Estimates, from a fitted model

Columns: ML-estimated band gap [eV]; ML-estimated polycrystalline bulk modulus [GPa]; ML-estimated highest phonon frequency [cm⁻¹]; ML-estimated room-temperature thermal conductivity [W/(cm K)]
ReVSr2O6, 0.28 179 765 0.056
Ba2CN2Cl2 [C2/m, No. 12], 4.77 40.6 1728 0.0194
Ca0.9ZnCu2Ge0.1Te4, 0.67 44.2 218 0.0124
H10Zn4Ge4S17, 3.38 27.9 1672 0.0271
InGaAg2O4, 2.25 149 661 0.051
CoC0.5B0.5N2 [P63/mmc, No. 194], 1.98 156 2197 0.111
NaRbSiO3 [C2/c, No. 15], 6.01 55 993 0.0154
B4.222S0.97Se0.03, 3.13 158 1083 0.467